Properties predicted by machine learning.

Calculations on the a-Hf₀.₇Si₀.₃O₁.₇₁N₀.₁₉/GaN interface with ML-r²SCAN with hybrid band edges (remark: a learned potential made the glass; this method failed a lab check) yield a ΔEc (insulator minus the semiconductor) of 2.22 eV.
With ML-r²SCAN with HSE06 band edges, we obtain for a zirconium antisite on the scandium site (ZrSc) in Sc₄Zr₃O₁₂ in #146 (remark: further charges may be stable) a (+/0) charge transition level above the VBM of 4.96 eV.
Calculations on CoMnRuO6 in P42nm with ML-r²SCAN+U (remark: without LO-TO splitting) yield a highest phonon wavenumber at q = 0 (without LO–TO splitting) of 758 cm^-1.
Calculations on the MgAl₂SiN₄(110) surface in #31 with ML-r2SCAN yield a valence band maximum below the vacuum level of 5.04 eV.
With ML-r²SCAN+rVV10, we obtain for the YAsS₃(001) surface in #11 a valence band maximum below the vacuum level of 6.26 eV.
With ML-r2SCAN, we obtain for CsMg₂(HPO₄)(PO₄) in #2 (calculated at 300 K) a kL (no isotope scattering) of 1.59 W/m·K.
Calculations on the (0001) surface of Hg2TeS in P-3 with ML-r²SCAN+rVV10 yield a surface formation energy of 0.19 J m⁻².
With ML-HSE06+SOC, we obtain for the junction between InAs₁₋ₓPₓ (x = 0.4375) and InₓAl₁₋ₓP (x = 0.875) (substrate: In₀.₆₈₇₅Ga₀.₃₁₂₅P(001)) (remark: this method failed a lab check) a valence-band offset (first layer minus the second layer) of 0.50 eV.